Surrogate-model predictions for real and hypothetical materials (not simulated directly):

Within ML-DFT-r2SCAN, As10Cd2Mg2S3 (space group P2_1/c) is found to have an estimated Eg of 1.23 eV.